Machine-learning estimates, not calculations

1. m-HfO2, Br(O)-Re(Hf): ML-HSE06 pair binding energy for Fermi level at the conduction band minimum (positive means attraction) 1.24 eV
2. diamond cubic Si in Fd-3m, No. 227, Ag(Si)-Ge(Si): surrogate HSE06 (remark: shallow levels aren't counted) donor level (+1/0) above E_v 0.19 eV